Estimated by a model fitted to DFT

Crystal & Symmetry & System & Functional & Remark & Result \\
\hline
4H-SiC & P63mc & V_C vacancy beside a P atom occupying a C site & ML-HSE06 & shallow levels aren't counted & ε(0/-1) referenced to the valence band edge 2.23 eV \\
wurtzite GaN & - & interstitial F paired with one C atom in place of a host N atom at nearest-neighbour distance & ML-estimated HSE06 & shallow levels aren't counted & 0/-1 transition level relative to the CBM (downward) 1.38 eV \\
cubic diamond (C) & - & W_C-H_i pair & ML-predicted HSE06 & - & equilibrium binding energy at the conduction band's bottom 1.43 eV \\
TiO2 & - & F_i carrying total charge -1, anatase & surrogate r2SCAN & - & migration enthalpy 0.58 eV \\
hexagonal La2O3 & P-3m1 & Al_La-Ca_La complex & ML-HSE06 & - & defect-pair binding energy for Al_La(0) + Ca_La(-1) → Al_La–Ca_La(-1) 0.12 eV \\
α-quartz SiO2 & P3221 & first-neighbour pair formed by C at a site normally held by Si and substitutional Te on the O site & ML-predicted HSE06 & - & reaction energy gain for C_Si(0) + Te_O(+1) → C_Si–Te_O(+1) 2.04 eV \\
zinc-blende ZnTe & - & S_Te substitution paired with interstitial O & surrogate HSE06 & - & charge-neutral pair binding energy 0.39 eV \\
β-Si3N4 & - & complex of an antimony atom occupying a silicon site and tantalum on the silicon site & ML-predicted HSE06 & shallow levels aren't counted & -2/-4 level relative to the VBM 5.61 eV \\
monoclinic HfO2 & - & Sn on the Hf sublattice directly beside a single Cu atom replacing Hf & estimated HSE06 & shallow levels aren't counted & CBM-referenced depth of ε(0/-1) 4.77 eV \\
diamond cubic Si & Fd-3m & interstitial Cu next to interstitial Mn & surrogate HSE06 & shallow levels aren't counted & position of the +2/+1 level above the VBM 0.52 eV \\
rhombohedral LaAlO3 & R-3c & V_Al-Co_i pair & ML-estimated HSE06 & shallow levels aren't counted & thermodynamic -2/-3 level above the valence band 4.93 eV \\
cubic In2O3 & - & phosphorus at an oxygen site next to interstitial hydrogen & ML-HSE06 & shallow levels aren't counted & +2/0 level below the conduction band minimum 0.93 eV \\
rhombohedral LiTaO3 & - & mobile interstitial Pd, q = +2 & ML-predicted r2SCAN & - & long-range migration barrier 1.84 eV \\
corundum (Al2O3) & - & single Be atom replacing Al immediately neighbouring Zn occupying one Al site & surrogate HSE06 & - & binding energy associated with Be_Al(-1) + Zn_Al(-1) → Be_Al–Zn_Al(-2) -0.41 eV \\
zinc-blende SiGe & F-43m & substitutional Mn on the Ge site in the first coordination shell of substitutional Sc on the Si site, an ordered alloy & ML-predicted HSE06 & - & neutral-state association energy 1 eV \\
monoclinic Ga2O3 & - & molybdenum in place of one gallium atom paired with a vacancy on the oxygen site & ML-estimated HSE06 & shallow levels aren't counted & +5/+4 charge-state transition energy above the VBM 0.73 eV \\
rutile GeO$_{2}$ & - & vanadium hopping between interstitial positions, charge state +3 & surrogate HSE06 hybrid DFT & - & migration barrier 1.19 eV \\
m-ZrO2 & - & substitutional P on the O sublattice paired with an extra, interstitial O atom & ML-estimated HSE06 & shallow levels aren't counted & -1/-3 level relative to the VBM 3.48 eV \\
In0.5Ga0.5As, with In and Ga in alternate (001) planes (the real alloy is mostly random) & - & Ti_In-Mn_i complex & ML-estimated HSE06 & - & binding energy (positive if they attract) (Ti_In(+1) + Mn_i(0) → Ti_In–Mn_i(+1)) 0.2 eV \\
zinc-blende GaSb & - & N-on-Sb substitution paired with a vacant Ga site at nearest-neighbour distance & ML-estimated HSE06 & - & binding energy associated with N_Sb(0) + v_Ga(-2) → N_Sb–v_Ga(-2) 0.41 eV \\
wurtzite ZnO & - & Al at a site normally held by Zn and Sc occupying one Zn site side by side & estimated HSE06 & - & binding energy (positive if they attract) (Al_Zn(+1) + Sc_Zn(+1) → Al_Zn–Sc_Zn(+2)) -0.45 eV \\
rutile SnO2 & - & nearest-neighbour configuration of Cu on the Sn sublattice and the Ti_Sn substitutional defect & estimated HSE06 & shallow levels aren't counted & +1/0 level, VBM-referenced 0.47 eV \\
wurtzite AlN & - & complex of a chlorine atom occupying a nitrogen site and an O_i interstitial & ML-HSE06 & - & association energy for Cl_N(+2) + O_i(0) → Cl_N–O_i(+2) 0.2 eV \\
bulk 2H-MoS2 & - & Sr(i)(+2) & surrogate r2SCAN & - & diffusion barrier 1.5 eV \\